Surrogate-model predictions

[ML-estimated r2SCAN+rVV10] Im-3m Ir3Ge7(100) on P4/nmm CuMnAs(001): work of separation = 2.61 J/m²